Estimates, from a fitted model

compound | ML-estimated band gap E_g [eV]
Ca2Te2Se3O15: 3.86
aluminium iodate: 4.26
CsAg2OSe6: 1.85
Rb2AlGaSe4: 2.86
CeSbSe1.84S0.16O: 0.63
CdK2SiS4: 3.50
CrAsS4 (C2/m): 1.11
RbHgAs (rubidium mercury arsenide): 0.17
Y2AsNiO6: 3.27
RbLiYF5 (rubidium lithium yttrium fluoride): 10.08
Al0.09Ir0.58Rh0.27Se2: 0.71
Tb5V8In3O32: 3.07
AgGa0.25In0.75S2: 2.06
K0.15Rb0.85Au3Te2 (potassium rubidium gold telluride) (P-3m1): 1.08
NaCIO6: 3.65
Bi2Mo1.9W0.1O7 (bismuth molybdenum tungsten oxide): 0.91